At the ML-DFT-r2SCAN level, MnTe<sub>4</sub>PdW [Imm2, no. 44] shows a density of states at the Fermi level of 0.405 per eV per atom. At the ML-DFT-r2SCAN level, Sc<sub>3</sub>Rh<sub>9</sub>Ga<sub>3</sub>Si<sub>2</sub> [P-62m, no. 189] shows a ρ<sub>0λ</sub> product of 25.8 ×10⁻¹⁶ Ω m². At the ML-r²SCAN and r²SCAN+rVV10 level, K<sub>2</sub>MoO<sub>2</sub>S<sub>2</sub> [P2<sub>1</sub>/c, no. 14] shows a sub-bandgap reflectance of 0.088. According to ML-DFT-r2SCAN, Sr<sub>3</sub>Nb<sub>4</sub>O<sub>12</sub> [Im-3, no. 204] has an ε″ (interband, 0.75 eV) of 0.57.